Surrogate-model predictions

## molybdenite (MoS2) [P6_3/mmc, no. 194], phosphorus–zinc defect pair (P_S–Zn_Mo)
ML-DFT-HSE06 results
binding energy of the complex (energy released on pairing) for neutral defects: 1.12 eV

## bixbyite In2O3 [Ia-3], La on In's site next to Zn on In's site
ML-estimated DFT-HSE06 results
binding energy of the complex (energy released on pairing) for (La_In-Zn_In)^{0} from La_In^{0} + Zn_In^{0}: 0.43 eV

## monoclinic ZrO2 [P21/c], Al on Zr's site next to interstitial O
estimated DFT-HSE06 results
binding energy of the complex (energy released on pairing) for Fermi energy at the conduction band edge: 0.05 eV

## α-quartz SiO2 [P3221], Na on Si's site next to Zn on Si's site
ML-estimated DFT-HSE06 results
binding energy of the complex (energy released on pairing) for Fermi energy at the conduction band edge: -2.8 eV

## monoclinic HfO2, barium–beryllium defect pair (Ba_Hf–Be_i)
ML-DFT-HSE06 results
binding energy of the complex (energy released on pairing) for neutral defects: 6.93 eV

## InGaZnO4 [P2/m], Ag on In's site next to N on O's site, an ordered alloy
estimated DFT-HSE06 results
binding energy of the complex (energy released on pairing) for neutral defects: 1.57 eV

## α-quartz GeO2, nitrogen–tellurium defect pair (N_O–Te_O)
ML-predicted DFT-HSE06 results
binding energy of the complex (energy released on pairing) for Fermi level at the host's own trapped hole's level: 0.08 eV

## ZnSe, fluorine–molybdenum defect pair (F_Se–Mo_Zn)
estimated DFT-HSE06 results
binding energy of the complex (energy released on pairing) for neutral defects: 1.13 eV

## GaN, carbon–tellurium defect pair (C_Ga–Te_N)
ML-predicted DFT-HSE06 results
binding energy of the complex (energy released on pairing) for (C_Ga-Te_N)^{1+} from C_Ga^{1+} + Te_N^{1+} + e⁻: 1.56 eV

## 4H-SiC [P6_3mc, no. 186], sodium–tin defect pair (Na_Si–Sn_C)
ML-predicted DFT-HSE06 results
binding energy of the complex (energy released on pairing) for neutral defects: 2.46 eV

## tetragonal SrTiO3, arsenic–arsenic defect pair (As_Sr–As_Sr)
estimated DFT-HSE06 results
binding energy of the complex (energy released on pairing) for (As_Sr-As_Sr)^{4+} from As_Sr^{1+} + As_Sr^{3+}: 0.68 eV

## cubic Sc2O3 [Ia-3], Ti on Sc's site next to interstitial Co
ML-predicted DFT-HSE06 results
binding energy of the complex (energy released on pairing) for (Ti_Sc-Co_i)^{1-} from Ti_Sc^{1-} + Co_i^{0}: 0.56 eV

## wurtzite AlN [P63mc], Nb on Al's site next to Ti on Al's site
surrogate DFT-HSE06 results
binding energy of the complex (energy released on pairing) for (Nb_Al-Ti_Al)^{2-} from Nb_Al^{1-} + Ti_Al^{1-}: 0.57 eV

## β-Ga2O3, selenium–nitrogen defect pair (Se_O–N_i)
ML-predicted DFT-HSE06 results
binding energy of the complex (energy released on pairing) for (Se_O-N_i)^{3+} from Se_O^{2+} + N_i^{1+}: -0.18 eV

## rhombohedral LaAlO3, silicon–nickel defect pair (Si_Al–Ni_i)
ML-predicted DFT-HSE06 results
binding energy of the complex (energy released on pairing) for (Si_Al-Ni_i)^{1+} from Si_Al^{1+} + Ni_i^{0}: 0.23 eV

## alpha-Al2O3 [R-3c, no. 167], arsenic–bromine defect pair (As_Al–Br_O)
ML-DFT-HSE06 results
binding energy of the complex (energy released on pairing) for Fermi energy at the conduction band edge: 1.91 eV

## InP, boron–indium defect pair (B_In–In_i)
ML-predicted DFT-HSE06 results
binding energy of the complex (energy released on pairing) for Fermi energy at the conduction band edge: 1.04 eV

## hexagonal La2O3, zirconium–beryllium defect pair (Zr_La–Be_i)
ML-predicted DFT-HSE06 results
binding energy of the complex (energy released on pairing) for Fermi energy at the conduction band edge: 0.4 eV

## h-BN [P63/mmc], Zr on B's site next to interstitial Cr
surrogate DFT-HSE06 results
binding energy of the complex (energy released on pairing) for Fermi energy at mid-gap: 0.77 eV

## GaAs, beryllium–tellurium defect pair (Be_Ga–Te_As)
ML-predicted DFT-HSE06 results
binding energy of the complex (energy released on pairing) for (Be_Ga-Te_As)^{0} from Be_Ga^{1-} + Te_As^{1+}: 0.48 eV

## monoclinic HfZrO4 [Pc, no. 7], arsenic–copper defect pair (As_Zr–Cu_i), an ordered alloy
ML-predicted DFT-HSE06 results
binding energy of the complex (energy released on pairing) for neutral defects: 2.76 eV

## CaF2 [Fm-3m], Ca on F's site next to Cu on Ca's site
surrogate DFT-HSE06 results
binding energy of the complex (energy released on pairing) for (Ca_F-Cu_Ca)^{2-} from Ca_F^{1-} + Cu_Ca^{1-}: 1.91 eV

## cubic diamond (C), fluorine–selenium defect pair (F_C–Se_C)
ML-DFT-HSE06 results
binding energy of the complex (energy released on pairing) for (F_C-Se_C)^{2+} from F_C^{0} + Se_C^{2+}: 3.3 eV

## rutile SnO2 [P4_2/mnm, no. 136], silicon–chromium defect pair (Si_Sn–Cr_i)
estimated DFT-HSE06 results
binding energy of the complex (energy released on pairing) for (Si_Sn-Cr_i)^{3+} from Si_Sn^{0} + Cr_i^{3+}: 0.95 eV

## CuAu-type InGaAs2, molybdenum–rhenium defect pair (Mo_Ga–Re_In), an ordered alloy
ML-DFT-HSE06 results
binding energy of the complex (energy released on pairing) for (Mo_Ga-Re_In)^{0} from Mo_Ga^{0} + Re_In^{0}: 0.25 eV

## bromellite (BeO), vacancy–cobalt defect pair (V_O–Co_i)
ML-predicted DFT-HSE06 results
binding energy of the complex (energy released on pairing) for (V_O-Co_i)^{1+} from V_O^{0} + Co_i^{1+}: 1.75 eV

## AlAs, magnesium–nickel defect pair (Mg_Al–Ni_Al)
surrogate DFT-HSE06 results
binding energy of the complex (energy released on pairing) for (Mg_Al-Ni_Al)^{0} from Mg_Al^{1-} + Ni_Al^{1+}: 0.36 eV